# Properties predicted by machine learning (not first-principles results)

film of PtSe2 (0001) on CaSe (100) by ML-r2SCAN+rVV10 with HSE06 band edges (remark: this method failed a lab check) -> φBn 2.31 eV
film of Pd4S (001) on AlGaN2 (100) [wurtzite (11-20)] by ML-r2SCAN+rVV10 with HSE06 band edges (remark: this method failed a lab check) -> φBn 2.43 eV
Fm-3m Co(110) on P63/mmc Zr2N2S(0001) by ML-r2SCAN+rVV10 with HSE06 band edges (remark: this method failed a lab check) -> φBn 0.01 eV
film of Nb6C5 (110) on SnO (001) by ML-r2SCAN+rVV10 with HSE06 band edges (remark: this method failed a lab check) -> φBn -0.13 eV
I4/mcm W5Si3(110) on I-42d SiO2(001) by ML-r2SCAN+rVV10 with HSE06 band edges (remark: this method failed a lab check) -> φBn 3.34 eV
P63/mmc WB2(0001) on Pm-3m CsPbBr3(100) by ML-r2SCAN+rVV10 with HSE06 band edges (remark: this method failed a lab check) -> φBn 0.68 eV
film of CuAu (110) on ZnO (10-10) by ML-r2SCAN+rVV10 with HSE06 band edges (remark: this method failed a lab check) -> φBn 0.35 eV
film of LaTe (100) on PbF2 (110) by ML-r2SCAN+rVV10 with HSE06 band edges (remark: this method failed a lab check) -> φBn 0.92 eV
film of MnPt (001) on AgAlSe2 (101), coincidence cell 4 by ML-r2SCAN+rVV10 with HSE06 band edges (remark: this method failed a lab check) -> φBn 0.88 eV
I4/m Ti5Se4(100) on P42/nmc Zn3P2(001) by ML-r2SCAN+rVV10 with HSE06 band edges (remark: this method failed a lab check) -> φBn 0.91 eV
film of Ta (110) on Bi12GeO20 (110) by ML-r2SCAN+rVV10 with HSE06 band edges (remark: this method failed a lab check) -> φBn 1.19 eV
film of Mg (0001) on tetragonal PbTiO3 (100) by ML-r2SCAN+rVV10 with HSE06 band edges (remark: this method failed a lab check) -> φBn 0.19 eV